# Estimates from a network trained on simulations for materials that may not exist

Fm3̄m Ar(110) with a Pbca ZnSb(100) overlayer was studied in ML-r2SCAN+rVV10 (remark: this method failed a lab check), where its interfacial work of separation equals 0.1 J m⁻².

Within ML-r2SCANh, LaTiVO6 in I-42m is found to have a static k value of 20.

Within ML-r2SCAN+rVV10, PdBi in P63/mmc is found to have a plasma energy of 7.1 eV.

Within ML-r2SCAN+U, MgTi2O4 in I41/a (at 300 K) is found to have a lattice thermal conductivity without isotope scattering of 23 W/(m·K).

A neutral Ge-site vacancy (V_Ge) in BaSrCdHgGe₂ in P6₃mc (Ge-rich) was studied in ML-DFT (r2SCAN), where its energy of formation equals 1.5 eV.

A neutral N-site vacancy (V_N) in ErHf₃N₄ in Pm3̄m (N-rich) was studied in ML-DFT (r2SCAN), where its energy of formation equals 3.7 eV.

Within an ML model of the study of adsorption in HSE06+D4 (starting from r2SCAN's structures), a (112)-oriented Li₄BN₂ surface in C2/m is found to have a ΔE_ads of H (HSE06-D4) of -0.5 eV.

Within ML-r2SCAN+rVV10, C18H20Li2O12 in P-1 is found to have a formation energy from the elements of -0.6 eV atom⁻¹.